Approximate values from a learned model for real and hypothetical materials (not calculations):

At the ML-r2SCAN+rVV10 level, Sb(0001) on CuAlO2(01−12) (delafossite structure) shows an interfacial distance of 2.73 Å.
According to ML-r2SCAN shifted to the HSE06 gap, NaNd6O4(BiO3)3F2 (C2/c) (remark: 4f levels left out) has a predicted absorption threshold measured from the band-gap energy of 0.286 eV.
According to ML-r2SCAN+rVV10, phosphorus pentoxide (100) with a Si3Ge(112) [diamond structure (110)] overlayer, fit 2 has a dipole potential step across the interface of 0.56 eV.
At the ML-r²SCAN level, Co3NiN (Pm-3m) shows a μ_0M of 1.326 T.
According to ML-r²SCAN, Y4Se7S (P1) has an energy offset between the first and second valence bands of 0.030 eV.
According to ML-r²SCAN, BaLaMg2Rh (P4/mmm) has an ε″ (interband, 1 eV) of 15.9.
According to ML-r²SCAN, Y2Au5Ga (P2/m) has an ε″ (interband, 3 eV) of 8.7.
At the ML-r²SCAN level, AuMnPd6 (P4/mmm) shows an elastic constant C33 of 206 GPa.